{"formula": "Ti3N4", "sg": "Pnma", "xc": "ML-r²SCAN", "average electron effective mass [m_e]": 0.88}
{"formula": "MgGa2Te4", "sg": "I-4", "xc": "ML-r2SCAN+rVV10, without spin-orbit coupling, over all directions", "average electron effective mass [m_e]": 0.45}